hexagonal V2AlC(0001) with a cubic LuPd(110) overlayer by ML-r2SCAN+rVV10 → contact potential difference -1.3 eV